Learned estimates of DFT results for possibly hypothetical materials (not simulated directly).

Task: estimate the ML-r²SCAN result for amorphous Ge0.79La0.14Al0.07O0.967N0.618 (remark: a learned potential made the glass).
Answer: estimated bandgap energy with band tails included 2.75 eV

Q: What does ML-r²SCAN give for amorphous Al0.5Te0.33Mg0.17O1.312N0.179 (remark: a learned potential made the glass)?
A: The estimated bandgap energy with band tails included is 2.61 eV.

Task: estimate the ML-r²SCAN result for amorphous Sr55Si35Al10 oxide (remark: a learned potential made the glass).
Answer: estimated bandgap energy with band tails included 4.05 eV

Task: estimate the ML-HSE06 result for amorphous Si33Ga4S63 (remark: a learned potential made the glass).
Answer: estimated Eg excluding tail states 3.53 eV

Q: What does ML-HSE06 give for amorphous Ge11Si18S71 (remark: a learned potential made the glass)?
A: The estimated Eg excluding tail states is 3.38 eV.

Q: What does ML-r²SCAN give for amorphous 79.5MgO-20.5Ta2O5 (mol%) (remark: a learned potential made the glass)?
A: The estimated bandgap energy with band tails included is 3.91 eV.

Task: estimate the ML-HSE06 result for amorphous 87SiO2-13Ta2O5 (mol%) (remark: a learned potential made the glass).
Answer: estimated bandgap energy with band tails included 5.45 eV

Task: estimate the ML-r2SCAN+D3 result for amorphous Si29Se71 (remark: a learned potential made the glass).
Answer: estimated Eg excluding tail states 2.30 eV

Task: estimate the ML-r²SCAN result for amorphous 73.4SiO2-14.6Sc2O3-7.6Al2O3-4.4Ta2O5 (mol%) (remark: a learned potential made the glass).
Answer: estimated bandgap energy with band tails included 4.21 eV

Q: What does ML-HSE06 give for amorphous 74.2SiO2-25.8La2O3 (mol%) (remark: a learned potential made the glass)?
A: The estimated bandgap energy with band tails included is 5.79 eV.

Task: estimate the ML-HSE06 result for amorphous Al0.45Ta0.3Si0.25O1.194N0.488 (remark: a learned potential made the glass).
Answer: estimated bandgap energy with band tails included 3.67 eV

Task: estimate the ML-r²SCAN result for amorphous 68Al2O3-18Sc2O3-14Ta2O5 (mol%) (remark: a learned potential made the glass).
Answer: estimated bandgap energy with band tails included 4.02 eV